- As2Ga2OSr (R3m): ML-r²SCAN formation energy -1.28 eV per atom
- C13H13ClN2O2 (P21): ML-r2SCAN+rVV10 hole mass 9.3 m_e
- SnSb6Te4Se6 (Cm), at 300 K: ML-r2SCAN+rVV10 isotopically pure lattice thermal conductivity 1.07 W/(m K)
- La2Y6Si5N14O (Imm2): ML-r2SCAN+U (remark: without LO-TO splitting) highest zone-center phonon 994 cm⁻¹
- BrCl2Ho (2 0 -3) surface (C2/m): ML-r2SCAN+rVV10 (remark: 4f levels left out) ionization energy 7.97 eV
- NbMnNi14 (P4/mmm): ML-r²SCAN plasma frequency 3.21 eV
- AlLa2Zn7 (P-4m2): ML-r²SCAN shear modulus 38.0 GPa
- GaHgSe4Sr2 (P4/mmm): ML-r²SCAN mean linear thermal expansion at 300 K 20.2 ppm/K
- BiCrCuGe4LaO16 (P-1): ML-r²SCAN static dielectric constant 15.6
- CaMg(CO3)(OH) (Pc): ML-r²SCAN shear modulus 40.3 GPa
- Mg3VAg5Ir4Rh3 (P2/m): ML-r²SCAN shear modulus 64 GPa
- β-In0.25Al0.75GaO3/β-AlGaO3 heterostructure on a (010) β-Al0.25Ga1.75O3 substrate: an ML model of a dielectric-dependent hybrid + SOC (remark: this method failed a lab check) hole barrier from the first layer into the second 0.03 eV